Properties predicted by machine learning:

With ML-RPBE, we obtain for the (100) surface of CuPS in Pnma an adsorption energy of O by RPBE of 1.58 eV. Calculations on titanium monoboride(11-20) in R-3m, #166 with ML-RPBE yield an adsorption energy of OH by RPBE of -2.04 eV. Calculations on O<sub>20</sub>Sc<sub>12</sub>Si(110) in I23, #197 with an ML model of the study of adsorption in HSE06+D4 (starting from r2SCAN's structures) yield an adsorption energy of H by HSE06+D4 of 0.34 eV. Calculations on Ag<sub>7</sub>Pd<sub>11</sub>Zn<sub>2</sub>(20-21) in P-3m1, #164 with an ML model of the study of adsorption in HSE06 (starting from r2SCAN's structures) yield an adsorption energy of H by HSE06 of -0.65 eV.